Estimated by a model fitted to DFT

At the ML-predicted HSE06 hybrid DFT level, Nb on Mo's site next to Y on Mo's site in 2H-MoS2 (space group P63/mmc) shows an E_bind for neutral defects (energy cost of separating the pair) of -0.08 eV.

According to ML-HSE06 hybrid DFT, a Na–Al defect pair (Na_Ga–Al_Zn) in InGaZnO4 (IGZO) (space group P2/m) (an ordered alloy) has an E_bind for Fermi energy at the valence band edge (energy cost of separating the pair) of 0.05 eV.

At the estimated HSE06 hybrid DFT level, a Sn–Li defect pair (Sn_Ga–Li_Ga) in ZB gallium arsenide shows an E_bind for (Li_Ga–Sn_Ga)^{-1} from Li_Ga^{-2} + Sn_Ga^{+1} (energy cost of separating the pair) of 0.6 eV.

According to estimated HSE06 hybrid DFT, an I–As defect pair (I_Si–As_Si) in 4H-silicon carbide (space group P6_3mc) has an E_bind for (As_Si–I_Si)^{+1} from As_Si^{+1} + I_Si^{0} (energy cost of separating the pair) of 0.14 eV.

At the estimated HSE06 hybrid DFT level, Y on Hf's site next to interstitial Be in HfO2 (space group Pca21) shows an E_bind for neutral defects (energy cost of separating the pair) of 3.44 eV.

According to ML-HSE06 hybrid DFT, a Na–In defect pair (Na_i–In_i) in bixbyite indium(III) oxide (space group Ia-3) has an E_bind for neutral defects (energy cost of separating the pair) of -0.17 eV.

At the ML-HSE06 hybrid DFT level, an Al–Ag defect pair (Al_Si–Ag_Si) in diamond cubic silicon shows an E_bind for (Ag_Si–Al_Si)^{+1} from Ag_Si^{+1} + Al_Si^{-1} + h⁺ (energy cost of separating the pair) of 1.32 eV.

According to estimated HSE06 hybrid DFT, a S–Mo defect pair (S_O–Mo_Ge) in rutile germania (space group P4_2/mnm) has an E_bind for (Mo_Ge–S_O)^{0} from Mo_Ge^{0} + S_O^{0} (energy cost of separating the pair) of 0.27 eV.